These calculated values have been blurred a little, so none is exact

approximate r2SCAN predicts that interstitial cobalt diffusion in SrTiO₃ (I4/mcm, No. 140) (tetragonal, +3 charge state, unpaired electrons: 2) (remark: If the spin changes on the way, to 4 unpaired electrons, the barrier in HSE06 could be as low as 1.76 eV) has an E_mig for 3D diffusion of 1.3 eV.

approximate HSE06 gives C on O's site next to interstitial Li in α-quartz SiO2 (P3221) (remark: the host may rearrange around C_O–Li_i(+3); C_O–Li_i(+3) may not be converged; C_O–Li_i(+1) is lower with its parts further apart) a transition level (3+/+) above Ev of 1.01 eV.

approximate r2SCAN predicts that Cu migration by the vacancy mechanism in Co (P63/mmc) (hcp, on Co's site, paired with a vacancy of Co) has an E_mig for 3D diffusion of 0.71 eV.

approximate HSE06 gives the zirconium-sulfur pair (Zr_Al–S_N) in w-AlN a binding energy Eb for (S_N–Zr_Al)⁰ formed from S_N⁺ + Zr_Al⁻ (positive if bound) of 1.11 eV.

approximate HSE06 gives the oxygen-carbon pair (O_N–C_Si) in beta-Si₃N₄ (remark: some electrons of C_Si–O_N(-3) may be the host's own; C_Si–O_N(-7) can rearrange into a lower defect; the host may rearrange around C_Si–O_N(-7); C_Si–O_N(-7) may not be converged; some electrons of C_Si–O_N(-7) may be the host's own) a transition level (3−/7−) above Ev of 5.91 eV.

approximate HSE06 predicts that the magnesium-magnesium pair (Mg_Al–Mg_Al) in rhombohedral perovskite LaAlO₃ (remark: the host may rearrange around Mg_Al–Mg_Al(+1)) has a binding energy Eb for (Mg_Al–Mg_Al)⁺ formed from Mg_Al⁰ + Mg_Al⁺ (positive if bound) of 0.77 eV.

approximate HSE06 gives the nitrogen-germanium pair (N_O–Ge_Ga) in β-Ga₂O₃ (remark: the host may rearrange around Ge_Ga–N_O(+3)) a binding energy Eb for (Ge_Ga–N_O)³⁺ formed from Ge_Ga⁺ + N_O²⁺ (positive if bound) of -0.84 eV.

approximate HSE06 gives the vacancy-fluorine pair (V_Be–F_O) in wurtzite BeO an acceptor ionization energy (0/−) of 2.18 eV.

approximate HSE06 predicts that the manganese-calcium pair (Mn_Ga–Ca_Ga) in hexagonal GaN has a double acceptor level (−/2−) above Ev of 2.31 eV.

approximate HSE06 predicts that the oxygen-carbon pair (O_C–C_Si) in 4H-SiC (P6₃mc, No. 186) has a binding energy Eb for (C_Si–O_C)⁺ formed from C_Si⁰ + O_C⁺ (positive if bound) of 1.78 eV.

approximate HSE06 gives the yttrium-silicon pair (Y_Hf–Si_Hf) in HfO₂ (Pca2₁, No. 29) a binding energy Eb for (Si_Hf–Y_Hf)⁰ formed from Si_Hf⁺ + Y_Hf⁻ (positive if bound) of 0.22 eV.

approximate HSE06 gives an oxygen divacancy (V_O–V_O) in wurtzite ZnO (P6₃mc, No. 186) a transition level (2+/0) above Ev of 1.4 eV.

approximate HSE06 predicts that Te on Sb's site next to a vacancy of Ga in zinc-blende GaSb (F-43m) has a binding energy Eb for Fermi energy at the valence band edge (positive if bound) of 0.59 eV.

approximate HSE06 gives the hydrogen-vacancy pair (Hᵢ–V_Hf) in zircon-type HfSiO₄ a binding energy Eb for (V_Hf–Hᵢ)⁻ formed from V_Hf²⁻ + Hᵢ⁺ (positive if bound) of 2.49 eV.

approximate r2SCAN predicts that diffusion of tantalum-site magnesium via tantalum vacancies in TaC (Fm3̄m, No. 225) (rock-salt) (remark: The lowest form has the vacancy as far from the guest as the definition allows, so they may repel, and be kept together only by the definition) has an E_mig for 3D diffusion of 5.34 eV.

approximate HSE06 predicts that Ta on Zr's site next to interstitial O in monoclinic ZrO2 (P21/c) (remark: Ta_Zr–O_i(+1) is lower with its parts further apart) has a binding energy Eb for (Ta_Zr–Oᵢ)⁺ formed from Ta_Zr⁺ + Oᵢ⁰ (positive if bound) of -0.21 eV.

approximate HSE06 predicts that the vacancy-zirconium pair (V_In–Zr_In) in cubic In₂O₃ (remark: the host may rearrange around Zr_In–v_In(+1)) has a binding energy Eb for Fermi energy at mid-gap (positive if bound) of 0.52 eV.

approximate HSE06 predicts that the antimony-niobium pair (Sb_Sn–Nb_Sn) in rutile SnO₂ (P4₂/mnm, No. 136) has a double donor level (2+/+) above Ev of 2.05 eV.

approximate HSE06 gives the vacancy-aluminum pair (V_O–Al_Mg) in rock-salt MgO a double donor level (2+/+) below Ec of 3.37 eV.

approximate HSE06 gives La on Zr's site next to Sr on Hf's site in HfZrO4 (Pc) (an ordered alloy) a binding energy Eb for (La_Zr–Sr_Hf)³⁻ formed from La_Zr⁻ + Sr_Hf²⁻ (positive if bound) of -0.39 eV.

approximate r2SCAN predicts that interstitial carbon diffusion in GeO₂ (P3₁21, No. 152) (α-quartz, +4 charge state) (remark: r2SCAN's barrier changed by +0.40 eV from the smaller supercell to the larger, so it may not be converged in the cell's size; In r2SCAN a form with the displaced host atom further from the guest, or the host further rearranged, lies up to 0.3 eV below the lowest compact form) has an E_mig for 3D diffusion of 2.1 eV.

approximate HSE06 gives Ge on Al's site in α-Al2O3 (R-3c) (remark: some electrons of Ge_Al(-3) may be the host's own) a transition level (−/3−) above Ev of 7.31 eV.

approximate r2SCAN gives interstitial bromine diffusion in CaF₂ (Fm3̄m, No. 225) (fluorite-type, -1 charge state) an energy barrier for migration within the (1 1 1) plane of 0.32 eV.

approximate HSE06 gives Na on Cd's site next to P on Te's site in zinc-blende CdTe (F-43m) (remark: the host may rearrange around Na_Cd–P_Te(0); a lower state of Na_Cd–P_Te(0) may be missing) a binding energy Eb for neutral defects (positive if bound) of 0.47 eV.